One useful number: hexagonal Mn₆GdSi₆ (#191) has an ML-estimated lattice constant a of 0.5974 nm.